{"formula": "monoclinic HfZrO₄(001) [ferroelectric hafnia (100)]/K₂PtCl₆(100) stack", "xc": "ML-r2SCAN+rVV10", "remark": "this method failed a lab check", "work of separation [J/m²]": 0.30}
{"formula": "Sc2HfFe9", "sg": "R-3m", "case": "(11-20) surface", "xc": "ML-r2SCAN", "work function [eV]": 3.89}
{"formula": "Cmcm VB(010) on Cm Ga4C(010)", "xc": "ML-r2SCAN+rVV10", "remark": "this method failed a lab check", "work of separation [J/m²]": 3.72}
{"formula": "CsInZn₃As", "sg": "Pnma", "xc": "ML-r2SCAN", "formation energy [eV per atom]": -0.23}
{"formula": "KLaTe₂", "sg": "I4/mcm", "case": "at 300 K", "xc": "ML-r2SCAN+rVV10", "isotopically pure lattice thermal conductivity [W/(m K)]": 1.71}
{"formula": "Ag2Ga2Te3Se", "sg": "C2", "case": "Mg on Ga's site", "xc": "ML-r2SCAN+rVV10 with HSE06 band edges", "remark": "further charges may be stable", "transition level above valence band (0/-1) [eV]": 0.02}
{"formula": "Ba₂CaB₆O₁₂ (0001) surface", "sg": "R-3c", "case": "from the bulk band edges", "xc": "ML-r2SCAN", "ionization potential [eV]": 5.66}
{"formula": "non-crystalline Si-Ti-Al-O-N (cation ratio Si:Ti:Al = 79:11:10, N/(N+O) = 0.37)", "xc": "an ML model of a learned potential", "density [g/cm³]": 2.72}
{"formula": "Sr₂Zr₃₂C₆N₁₉", "sg": "P-4m2", "xc": "ML-r2SCAN", "shear modulus [GPa]": 114}
{"formula": "Zr3Sr on amorphous ZrO2", "xc": "ML-r2SCAN", "remark": "a learned potential made the glass", "unrelaxed work of separation [J/m²]": 3.17}
{"formula": "Hg₃CdS₄", "sg": "I-42m", "case": "Hg self-interstitial (Hgᵢ)", "xc": "ML-r2SCAN+rVV10 with HSE06 band edges", "remark": "further charges may be stable", "transition level above valence band (+1/0) [eV]": 0.82}
{"formula": "Rh₃ZnB", "sg": "Pm-3m", "xc": "ML-r2SCAN", "estimated band gap [eV]": 0.00}